- amorphous silicon aluminum oxynitride (Si0.93Al0.07O1.579N0.257): ML-r2SCAN (remark: a learned potential made the glass) formation energy per atom (ΔEf) -2.60 eV per atom